Li on Ca's site in CaSiN2 (Pbca) was studied in ML-DD-RSH-CAM (remark: further charges may be stable), where its trap level Et − Ev (-1/0) equals 0.82 eV.
Within ML-r²SCAN+rVV10 with HSE06 band edges, Ga_Mg in ordered Mg0.5Zn0.5S (R3m) (remark: further charges may be stable) is found to have a trap level Et − Ev (-1/0) of 3.40 eV.
N vacancy in C14H14N2 (P-1) was studied in ML-DD-RSH-CAM (remark: further charges may be stable), where its trap level Et − Ev (-1/0) equals 4.35 eV.
Sb on Sn's site in Cu6Zn3Sn3Se4S8 (Cm) was studied in ML-r²SCAN with HSE06 band edges (remark: further charges may be stable), where its trap level Et − Ev (-1/0) equals 0.78 eV.
V_O in Th2Lu2O7 (Fd-3m) was studied in ML-HSE06 (remark: further charges may be stable), where its trap level Et − Ev (-1/0) equals 4.65 eV.
Within ML-DD-RSH-CAM, F on Se's site in GeSe2 (I-42d) (remark: further charges may be stable) is found to have a trap level Et − Ev (-1/0) of 1.52 eV.
Within ML-HSE06, Mg_Pt in tetragonal PtS (remark: further charges may be stable) is found to have a trap level Et − Ev (-1/0) of 1.72 eV.
Sr_Ta in TaUSrO6 (P-31c) was studied in ML-HSE06 (remark: further charges may be stable), where its trap level Et − Ev (-1/0) equals 1.09 eV.
Mg_Sc in Sc2Se3 (Fddd) was studied in ML-r²SCAN with HSE06 band edges (remark: further charges may be stable), where its trap level Et − Ev (-1/0) equals 0.00 eV.
Within ML-HSE06, Nb_Hf in Pb2RhGa3HfO10 (P-3m1) (remark: further charges may be stable) is found to have a trap level Et − Ev (-1/0) of 2.83 eV.
Va_N in VZn2N3 (Cmc2_1) was studied in ML-HSE06 (remark: further charges may be stable), where its trap level Et − Ev (-1/0) equals 2.15 eV.
Interstitial H in YWN3 (C2/c) was studied in ML-HSE06 (remark: further charges may be stable), where its trap level Et − Ev (-1/0) equals 3.01 eV.
Within ML-HSE06, Ni_Ag in AgHfB2O6 (C2/c) (remark: further charges may be stable) is found to have a trap level Et − Ev (-1/0) of 2.13 eV.
Li_Co in CoLi2O2 (P1) was studied in ML-r²SCAN with HSE06 band edges (remark: further charges may be stable), where its trap level Et − Ev (-1/0) equals 1.39 eV.
N on Te's site in TiGeTe6 (C2/m) was studied in ML-r²SCAN+rVV10 with HSE06 band edges (remark: further charges may be stable), where its trap level Et − Ev (-1/0) equals 0.00 eV.
H_i in MoBaO4 (I4_1/a) was studied in ML-DD-RSH-CAM (remark: further charges may be stable), where its trap level Et − Ev (-1/0) equals 6.25 eV.
N_O in wakefieldite (VYO4) was studied in ML-HSE06 (remark: further charges may be stable), where its trap level Et − Ev (-1/0) equals 2.28 eV.
Mn_Sn in Sn2BeMgAs4 (I-4) was studied in ML-HSE06 (remark: further charges may be stable), where its trap level Et − Ev (-1/0) equals 0.23 eV.
V_B in HgCs2B9Se9 (P-1) was studied in ML-HSE06 (remark: further charges may be stable), where its trap level Et − Ev (-1/0) equals 1.11 eV.
Si_V in Ag2VO6As (P-1) was studied in ML-r²SCAN with HSE06 band edges (remark: further charges may be stable), where its trap level Et − Ev (-1/0) equals 1.29 eV.
P on Sb's site in GdSb3O9 (Cmcm) was studied in ML-HSE06 (remark: further charges may be stable), where its trap level Et − Ev (-1/0) equals 3.51 eV.
La on O's site in Au2O(SeO3)2 (Pba2) was studied in ML-HSE06 (remark: further charges may be stable), where its trap level Et − Ev (-1/0) equals 2.12 eV.
Within ML-r²SCAN with HSE06 band edges, Ti on Nb's site in Nb2O5 (C2/c) (remark: further charges may be stable) is found to have a trap level Et − Ev (-1/0) of 1.00 eV.
Se on Cl's site in Rb6SbO5Cl (F-43m) was studied in ML-r²SCAN with HSE06 band edges (remark: further charges may be stable), where its trap level Et − Ev (-1/0) equals 1.51 eV.